Estimates, from a fitted model

Columns: ML-estimated formation enthalpy [eV/atom]; ML-estimated average volume per atom [Å³]; ML-estimated thermal conductivity λ [W m⁻¹ K⁻¹]; ML-estimated Debye temperature θ_D [K]
CuNi4 | -0.02 11.04 139 439
CsIn4 | -0.22 32.6 20.4 158
Ag3HfF7 | -2.42 14.30 0.73 184
Rh3Sn7 | -0.42 20.0 10.6 287
Ga1.2Fe0.8O3 | -2.02 10.36 7.9 582
AlCuH2 | -0.03 9.69 51 487
BaK2O7V2 (P-421m) | -2.64 16.95 1.48 289
Rh2Zr | -0.68 16.00 12.5 330